Machine-learning estimates, not calculations

## Pnma Co2Si(001) on top of P3_121 Te(10-10)
estimated r2SCAN+rVV10 results
remark: this method failed a lab check: work of separation
work of separation W_sep: 2.27 J m⁻²

## R-3m CuRhO2(10-11) on C2/m Ga2O3(100)
estimated r2SCAN+rVV10 results
work of separation W_sep: 1.36 J m⁻²

## P6_3/mmc Ho(10-10) on top of P4/nmm ZrSiSe(001)
estimated r2SCAN+rVV10 results
work of separation W_sep: 1.75 J m⁻²

## P6_3/mmc Ti2GaN(10-10) on top of Pm-3m HfRu(100)
estimated r2SCAN+rVV10 results
work of separation W_sep: 2.87 J m⁻²

## Fm-3m RbCl(100) on Fm-3m HgF2(111)
estimated r2SCAN+rVV10 results
work of separation W_sep: 0.46 J m⁻²

## Fm-3m ThGe(100) on I-42m Cu2CdSiTe4(001)
estimated r2SCAN+rVV10 results
remark: this method failed a lab check: work of separation
work of separation W_sep: 1.22 J m⁻²

## Pm-3m HfRu(111) on top of P-3m1 CaMg2Sb2(0001)
estimated r2SCAN+rVV10 results
remark: this method failed a lab check: work of separation
work of separation W_sep: 3.01 J m⁻²

## Pnnm Pd2B(010) on Pnma BaCl2(100)
estimated r2SCAN+rVV10 results
remark: this method failed a lab check: work of separation
work of separation W_sep: 0.76 J m⁻²

## P6/mmm LaZn5(0001) on top of Fm-3m LiBr(100)
estimated r2SCAN+rVV10 results
remark: this method failed a lab check: work of separation
work of separation W_sep: 0.43 J m⁻²

## R-3m NaHF2(11-20) on P63mc InN(10-10)
estimated r2SCAN+rVV10 results
work of separation W_sep: 0.84 J m⁻²

## P-62m TaN(11-20) on top of I4/mmm TaNi2(001)
estimated r2SCAN+rVV10 results
work of separation W_sep: 2.99 J m⁻²

## P4/mbm YB4(100) on Pm-3m HoRh(111)
estimated r2SCAN+rVV10 results
work of separation W_sep: 3.2 J m⁻²

## Pmmn Cu3Sn(021) on P-6m2 WC(10-10)
estimated r2SCAN+rVV10 results
work of separation W_sep: 2.51 J m⁻²

## Cd(0001) on TiB(210) (FeB structure)
estimated r2SCAN+rVV10 results
remark: this method has passed no lab check, and failed one on pairs that react
work of separation W_sep: 2 J m⁻²

## P6/mmm HfB2(10-11) on P31c Si3N4(10-10)
estimated r2SCAN+rVV10 results
remark: this method failed a lab check: work of separation
work of separation W_sep: 2.46 J m⁻²

## Im-3m K(110) on top of P-6m2 MoP(0001)
estimated r2SCAN+rVV10 results
work of separation W_sep: 1.59 J m⁻²